Learned estimates of DFT results:

* ZnPtF6 (01-12)/Sr2TiO4 (001) heterojunction: ML-r²SCAN+rVV10 with HSE06 band edges valence offset (film less substrate) -3.00 eV
* ZnGa2O4 (100)/Sb2S3 (100) heterojunction: ML-r²SCAN+rVV10 with HSE06 band edges valence offset (film less substrate) -2.70 eV
* P21/c Ba2TiO4(10-1) on P21 Te2O5(100): ML-r²SCAN+rVV10 with HSE06 band edges valence offset (film less substrate) 0.73 eV
* TbPO4 (110)/TiS3 (10-1) heterojunction: ML-r²SCAN+rVV10 with HSE06 band edges (remark: 4f levels left out) valence offset (film less substrate) -3.19 eV
* Ge (100)/Cu2CdSiTe4 (001) heterojunction: ML-r²SCAN+rVV10 with HSE06 band edges valence offset (film less substrate) 0.66 eV
* Pbam PbZrO3(100) on Fd-3m MgAl2O4(110): ML-r²SCAN+rVV10 with HSE06 band edges valence offset (film less substrate) 2.25 eV
* I-42d AgInS2(110) on Fd-3m Ge(111): ML-r²SCAN+rVV10 with HSE06 band edges valence offset (film less substrate) -1.27 eV
* SrCO3 (100)/CdZnTe2 (100) [zincblende (110)] heterojunction: ML-r²SCAN+rVV10 with HSE06 band edges valence offset (film less substrate) -2.61 eV
* R-3m B(11-20) on F-43m AlP(110): ML-r²SCAN+rVV10 with HSE06 band edges valence offset (film less substrate) 1.58 eV
* InSb (110)/ScAuSn (110) heterojunction: ML-r²SCAN+rVV10 with HSE06 band edges valence offset (film less substrate) -0.73 eV
* BaSe (100)/In2O3 (110) heterojunction: ML-r²SCAN+rVV10 with HSE06 band edges valence offset (film less substrate) 1.65 eV
* Ba3Nb2O8 (01-12)/PbTe (100) heterojunction: ML-r²SCAN+rVV10 with HSE06 band edges valence offset (film less substrate) -3.15 eV